Surrogate-model predictions

compound, system, theory, binding energy (positive if they attract) (Ag_Si(-2) + As_Si(+1) → Ag_Si–As_Si(-1)) [eV]
c-Si, substitutional silver next to substitutional arsenic, ML-DFT-HSE06, 1.35